To the reader: each result here is what a machine-learned model estimates the named functional would give, not a calculation or measurement. Some random noise has been added.

Applied to the defect in Ge (Fd-3m) made by adding Na at an interstitial site to a cluster of one C substituted next to a vacancy, surrogate HSE06 gives the trapping energy (energy released when the neutral cluster binds one more neutral interstitial) as about 3.0 eV.
With exchange and correlation described by surrogate HSE06, the defect-pair binding energy for a single Br atom replacing Si in the first coordination shell of substitutional W on the Ge site in SiGe, ordered as zinc blende (the real alloy is random) (remark: all defects neutral) is 1.7 eV.
Going by surrogate HSE06, the attachment energy (one extra neutral interstitial joining a neutral cluster, positive if bound) for interstitial Cu trapped by a vacancy whose nearest neighbours include two Bi in germanium should be about 2.4 eV.
Turning to the O_Ge substitutional defect and interstitial Hf in adjacent positions in the SiGe, ordered as zinc blende (the real alloy is random) lattice, the surrogate HSE06 binding energy (cost of moving the two defects far apart, all species neutral) amounts to 2.6 eV.
What does surrogate HSE06 give for the defect-pair binding energy of the first-neighbour pair formed by Sc on the Si sublattice and Sr at a site normally held by Ge in SiGe (F-43m) (remark: all defects neutral)? about 2.46 eV.
